Predictions of a model fitted to DFT for possibly hypothetical materials (not calculations)

| compound | symmetry | functional | TD [K] |
|---|---|---|---|
| Zn5CdRb2O7 | Pmn21 | ML-r2SCAN+rVV10 | 336 |
| C26H46Si2 | P-1 | ML-r2SCAN+rVV10 | 361 |
| Pd3NiO4 | Fmmm | ML-r2SCAN+U | 339 |
| TbIr2Ga | P63/mmc | ML-r2SCAN | 278 |
| Ga2Rh4MnMo | P4/mmm | ML-r2SCAN | 398 |
| Mo3NaO4 | Pm-3n | ML-r2SCAN | 556 |
| Zr2AuPt2MgLa3 | Amm2 | ML-r2SCAN | 198 |
| WNb4 | I4/m | ML-r2SCAN | 244 |
| Al3AuRh2 | P4/mmm | ML-r2SCAN | 385 |
| L12 Co3W | - | ML-r2SCAN | 514 |
| MoZr4Y4P4Se4O23 | P-1 | ML-r2SCAN | 444 |
| Pt4Ti2HfAs4 | Pm | ML-r2SCAN | 273 |
| VTaAlRu | F-43m | ML-r2SCAN | 439 |
| C28H32CdN2O4As2S4 | P-1 | ML-r2SCAN+rVV10 | 261 |
| Ga3Sc5 | I4/mcm | ML-r2SCAN | 386 |
| Zn4NbGe2C2 | P3m1 | ML-r2SCAN | 368 |
| Bi2NiO4 | C2/c | ML-r2SCAN+U | 255 |
| GaSeO | R3m | ML-r2SCAN+rVV10 | 292 |
| Ti4Ca3BaO12 | Pm | ML-r2SCAN | 641 |
| Pd2MgSi2 | P4/nmm | ML-r2SCAN | 285 |
| MoAl2VO6 | C2/c | ML-r2SCAN+U | 609 |
| Mg26ZnS27 | F-43m | ML-r2SCAN+rVV10 | 394 |
| AlTa3Se | Cmcm | ML-r2SCAN | 286 |
| C8H18N3S3V | P21 | ML-r2SCAN+rVV10 | 295 |